Within ML-r2SCAN+rVV10, monolayer Bi2Se3 on NbC(100) is found to have an unrelaxed work of adhesion of 0.66 J/m^2.
the graphite/1L SnO contact was studied in ML-r2SCAN+rVV10, where its unrelaxed work of adhesion equals 0.22 J/m^2.
Within ML-r2SCAN+rVV10, the RuO2 (110)/1L HfSe2 contact is found to have an unrelaxed work of adhesion of 0.32 J/m^2.
the RuO2 (110)/1L WSi2N4 contact was studied in ML-r2SCAN+rVV10, where its unrelaxed work of adhesion equals 0.41 J/m^2.
Within ML-r2SCAN+rVV10, the Zn (0001)/1L ZrNCl contact is found to have an unrelaxed work of adhesion of 0.31 J/m^2.
the As (01-12)/1L phosphorene contact was studied in ML-r2SCAN+rVV10, where its unrelaxed work of adhesion equals 0.39 J/m^2.
the NiTe2/1L SnS2 contact was studied in ML-r2SCAN+rVV10, where its unrelaxed work of adhesion equals 0.28 J/m^2.
monolayer h-BN on TiS2 was studied in ML-r2SCAN+rVV10, where its unrelaxed work of adhesion equals 0.27 J/m^2.